Estimates, from a fitted model

# ML-estimated band gap [eV]; ML-estimated volume per atom [Å³]; ML-estimated static dielectric constant
Cs$_4$I$_6$Sn | 3.06 50 7.4
Pb$_{0.5}$Ge$_{0.5}$Se | 0.79 26 27.9
Gd$_{0.34}$Nd$_{0.66}$AlO$_3$ | 6.53 10.7 19.6
O$_{13}$PRb$_3$W$_3$ | 3.34 15.4 14.9
CrCl$_{2.98}$F$_{0.02}$ | 2.16 22 5.5
Cs$_2$Ca$_2$S$_3$O$_{4.8}$Cl$_{7.2}$ | 4.89 26 5.5
Zn$_{0.93}$Ca$_{0.07}$O | 3.28 12.3 8.9
BaNa2ZnP2O8 | 6.15 12.6 9.7
InP$_{0.94}$Sb$_{0.06}$ | 1.21 26 13.2
PRbS$_5$Sn | 2.57 27 10.8
ClO$_2$SbSn | 2.61 19.2 27.8
Ca$_2$FeSn | 0.75 26 19.8
MgNd$_2$Rb$_2$S$_4$Se | 3.11 28 11.5
ScZnS$_{1.95}$Se$_{0.05}$ | 2.04 19.6 16.5
Ca(TbO2)2 | 5.14 14.2 21.0
CuO$_{0.49}$Se$_{0.51}$ | 1.08 15.1 13.1
Gd3Ga2Tm3O12 | 5.36 13.3 14.0
RbHg$_{0.7}$Cd$_{0.3}$SbSe$_3$ | 1.66 31 16.4
LaCrO2.71N0.29 | 2.12 11.9 24.5
Ba$_3$Ga$_4$O$_{12}$Yb$_2$ | 3.88 14.6 14.8
RbEr0.94Tm0.06S2 | 3.87 27 10.5
AlN$_3$SrZn$_2$ | 2.48 12.7 16.4
Al$_2$As$_5$GaNa$_2$Zn$_2$ | 1.45 22 15.9
K$_{1.84}$Rb$_{0.16}$ZnS$_2$ | 3.79 27 8.0
Be0.24Zn0.76Se [F-43m] | 3.19 21 8.9
Gd4Zr(SeO)4 [C2/m] | 1.22 19.7 23.7
Al$_6$In$_2$O$_{20}$SeW$_3$ | 3.38 12.0 13.7
InSBr | 3.02 27 10.8
Bi$_2$Pb$_2$Se$_3$Te$_2$ | 0.26 31 133
Sr0.8Ca0.2O | 5.56 16.3 14.9
CsScTe$_2$ | 1.78 36 12.7
GeNa$_2$Te$_4$ | 1.12 32 13.6